All values below are estimates from a machine-learned model of what the named method would give, not calculations or measurements. Some random noise has been added.

System: an extra Zn atom between lattice sites at the buried interface of Zr2Cu (relaxed from COD 1524981)-covered Si(111) (remark: an idealized interface); functional: ML-predicted r2SCAN; segregation energy (negative when the best interface site is more stable than a site inside the semiconductor): about -2.2 eV.
Method: ML-predicted r2SCAN; property: segregation energy per dopant atom; structure: the B interstitial at the junction of amorphous Al2Hf2O7 and Si(001) (remark: an idealized interface; a learned potential made the glass); value: -1.54 eV.
The ML-predicted r2SCAN result for the work of separation (relaxed, with the impurity staying on whichever surface gives the lower energy) of Mo2C(111) (ζ-Fe2N structure) coated with Pd(111), with a sheet density of 6.1e14 C atoms per cm² at the boundary (remark: not checked against measurements) is 2.6 J/m².
The ML-predicted r2SCAN result for the best-site segregation energy of the Eu (bcc)/Ge(001) interface with substitutional Mg (remark: an idealized interface) is -1.67 eV.
Estimated relaxed interfacial work of separation for an overlayer of CuZn(110) on wurtzite-type GaN(10-10) with 13.2 atoms of Cl per square nanometre at the buried interface (remark: not checked against measurements) (ML-predicted r2SCAN): 1.2 J/m².
Applied to bulk 2H-WSe2 containing one Cr atom in place of a host W atom and Cl at a site normally held by Se as nearest neighbours, ML-predicted HSE06 gives the neutral-state binding energy as about 1.3 eV.
